These calculated values have been blurred a little, so none is exact.

If you need the ΔE_seg (bulk Si → interface) for the Si0.75Ge0.25/Si(110) heterostructure with an interfacial Ge or Si atom replaced by In (1.19·10¹⁴ at./cm²) (remark: the alloy is an ordered stand-in), approximate hybrid DFT (HSE06) gives -0.09 eV.
With approximate DFT (r2SCAN), the transfer energy from bulk Si to bulk Ge for an interfacial Zn_Ge or Zn_Si defect in the Ge/Si(110) heterostructure (1.59·10¹⁴ at./cm²) is about -0.9 eV.
What does approximate hybrid DFT (HSE06) give for the E_bind (positive = bound) for neutral defects of the N-C pair (N_i–C_i) in 4H-silicon carbide (remark: N_i can rearrange into a lower defect)? 2.96 eV.
Applied to the Zn-Ca pair (Zn_Al–Ca_Al) in w-aluminum nitride, approximate PBE0 gives the E_bind (positive = bound) for Ca_Al× + Zn_Al× → (Ca_Al–Zn_Al)× as 0.36 eV.
The approximate DFT (r2SCAN) value of the total energy with the impurity replacing Si in the first atomic layer of Si minus that with it at the main interface site for the Si0.75Ge0.25/Si(110) heterostructure with an interfacial Ge or Si atom replaced by Pb (1.19·10¹⁴ at./cm²) (remark: the alloy is an ordered stand-in) is about 0.0 eV.
If approximate hybrid DFT (HSE06) is used for a N-vacancy complex (V_Si–N_Si) in silicon-I, the resulting (1−/0) level's depth below the conduction band minimum is 0.7 eV.
Our approximate hybrid DFT (HSE06) estimate of the E_bind (positive = bound) for neutral defects for the S-P pair (S_C–P_Si) in 4H-silicon carbide is about 1.86 eV.
Approximate r2SCAN (VASP, relaxed) puts the electron Schottky barrier shift ΔφBn for substitutional As on Si site 4 of plane 3, with 4 Si nearest neighbors, in sample 14 of an amorphous Ti0.50Si0.50 contact to Si at about -0.06 eV.
For reference, the approximate hybrid DFT (HSE06) (0/1+) level relative to the valence band maximum for the vacancy-P pair (V_Si–P_Si) in zircon-type ZrSiO4 (remark: P_Si–v_Si(+1) can rearrange into a lower defect; the host may rearrange around P_Si–v_Si(+1); P_Si–v_Si can rearrange into a lower defect) is 2.02 eV.
The E_bind (positive = bound) for neutral defects obtained with approximate hybrid DFT (HSE06) for the vacancy-Hf pair (V_N–Hf_Al) in w-aluminum nitride is 2.57 eV.
